Learned estimates of DFT results for possibly hypothetical materials (not first-principles results)

* U6Nb2Sb5As5 (space group P63/mcm), (10-11) surface: ML-r2SCAN+rVV10 E_vac − EF 4.11 eV